Estimates for ideal, clean interfaces

With ML-predicted r²SCAN+rVV10, we obtain for rhombohedral NiCl2 (0001)/tetragonal CuInSe2 (101) a W_sep of 0.21 J m-2.
Calculations on body-centered tetragonal In (110)/hexagonal Cr2AlC (0001) with ML-predicted r²SCAN+rVV10 yield a W_sep of 3.06 J m-2.
Calculations on cubic VH2 (110)/orthorhombic Sc2Te3 (001) with ML-predicted r²SCAN+rVV10 (remark: this method failed a lab check: work of separation) yield a W_sep of 1.25 J m-2.
Calculations on rhombohedral PdCoO2 (01-12)/orthorhombic ScAlN2 (010) [wurtzite (10-10)] with ML-predicted r²SCAN+rVV10 (remark: this method failed a lab check: work of separation) yield a W_sep of 1.68 J m-2.
Calculations on hexagonal AlB2 (10-11)/rhombohedral RbDyO2 (10-11) with ML-predicted r²SCAN+rVV10 (remark: this method failed a lab check: work of separation) yield a W_sep of 0.6 J m-2.
With ML-predicted r²SCAN+rVV10, we obtain for hexagonal BaAgSb (0001)/zinc-blende ZnTe (111)A a W_sep of 0.37 J m-2.
With ML-predicted r²SCAN+rVV10, we obtain for P-6m2 WC(10-10) on I-42d CuGaSe2(110) (remark: this method failed a lab check: work of separation) a W_sep of 1.11 J m-2.
Calculations on the Ir (111)/Mo5Si3 (101) (W5Si3 structure) interface with ML-predicted r²SCAN+rVV10 (remark: this method has passed no lab check, and failed one on pairs that react) yield a W_sep of 5 J m-2.